| formula | space group | case | method | remark | transition level above valence band (0/-1) [eV] |
|---|---|---|---|---|---|
| KCdSb | P4/nmm | substitutional Li on the Cd site | ML-r2SCAN+rVV10 with HSE06 band edges | further charges may be stable | 0.0 |